Machine-learning estimates, not calculations

At the ML-predicted r2SCAN+rVV10 level, the cubic ErSb(100)/hexagonal Tl(0001) interface shows a work of separation per unit area of 0.82 J/m².
At the ML-predicted r2SCAN+rVV10 level, the cubic Cu(100)/tetragonal CuBSe$_{2}$(101) interface (remark: this method failed a lab check: work of separation) shows a work of separation per unit area of 1.75 J/m².
According to ML-predicted r2SCAN+rVV10, Pm-3m Sc3InN(110) on Pm-3m CuAu3(110) has a work of separation per unit area of 3.17 J/m².
At the ML-predicted r2SCAN+rVV10 level, I4/mcm Ta2Ni(110) on P63/mmc Sr(10-10) shows a work of separation per unit area of 2.34 J/m².
At the ML-predicted r2SCAN+rVV10 level, P4/mmm NbIr(110) on I-4 ZnIn2Se4(100) (remark: this method failed a lab check: work of separation) shows a work of separation per unit area of 1.98 J/m².
At the ML-predicted r2SCAN+rVV10 level, the tetragonal TaNi$_{2}$(001)/orthorhombic Ta$_{5}$B$_{6}$(010) interface shows a work of separation per unit area of 6.7 J/m².
According to ML-predicted r2SCAN+rVV10, the cubic Cs(110)/cubic TbMg(100) interface has a work of separation per unit area of 0.56 J/m².
At the ML-predicted r2SCAN+rVV10 level, the orthorhombic CoGe$_{2}$(110)/hexagonal Ti$_{3}$Al(10-10) interface shows a work of separation per unit area of 4.04 J/m².